Output of a DFT surrogate for materials that may not exist (not simulated directly).

Q: What does ML-r2SCAN+rVV10 give for CdBr2 (space group R-3m)?
A: The mean sound speed is 1.58 km/s.

Task: estimate the ML-r²SCAN result for CaAuMg2Al (space group Imm2).
Answer: interband ε2 (3 eV) 6.24

Q: What does ML-r2SCAN+rVV10 give for monoclinic Y5TeAs4 (space group #12)?
A: The cohesive energy with spin-orbit coupling is 5.42 eV/atom.

Q: What does ML-r²SCAN give for cubic Al4GeAs3 (space group #215)?
A: The rms Fermi velocity is 4.97 ×10⁵ m/s.

Q: What does ML-r²SCAN give for Pd3P2S2 (space group I213)?
A: The daylight through a 10 nm film is 32.9 %.

Q: What does ML-HSE give for orthorhombic Sr2SeBr2 (space group #71)?
A: The predicted least direct gap with spin-orbit coupling is 4.11 eV.

Q: What does ML-r2SCAN+rVV10 give for triclinic C10H18Cl4CuLi4 (space group #2)?
A: The electron density of states mass is 11.1 m_e.

Q: What does ML-r²SCAN give for orthorhombic TiMnRhPt (space group #47)?
A: The elastic constant (C13) is 155 GPa.

Task: estimate the ML-r2SCAN+U result for triclinic GaFe4NiTe4O16 (space group #2).
Answer: highest longitudinal phonon frequency at gamma 774 cm-1

Q: What does ML-r2SCAN+rVV10 give for LuPdTe5 (space group Cmcm)?
A: The mean interband ε2 from 800 to 2500 nm is 31.5.

Q: What does ML-r²SCAN give for tetragonal Hf2SbAs (space group #139)?
A: The elastic constant (C13) is 79 GPa.

Q: What does ML-r²SCAN give for orthorhombic ZrCoZn (space group #74)?
A: The largest atomic moment is 1.51 μB.

Task: estimate the ML-r²SCAN result for orthorhombic La2Ag3Al (space group #25).
Answer: highest plasma frequency 3.83 eV

Task: estimate the ML-r2SCAN+rVV10 result for monoclinic BiGaAl2Te6 (space group #15).
Answer: isochoric specific heat at 298 K 0.214 J/(g K)

Q: What does ML-r2SCAN+rVV10 give for Hf14.5B13.4Al9.3O62.9 glass (remark: a learned potential made the glass)?
A: The mean coordination of the cations is 4.85.

Task: estimate the ML-r²SCAN result for tetragonal YCuNi2 (space group #139).
Answer: lowest plasma frequency 3.74 eV